Learned estimates of DFT results (not simulated directly):

LaYNi$_{10}$ (Pmmm) by ML-r2SCAN → cohesive energy (E$_{coh}$) 4.8 eV atom⁻¹
Pd$_{5}$AuIn (P4/mmm) by ML-r2SCAN → cohesive energy (E$_{coh}$) 4.0 eV atom⁻¹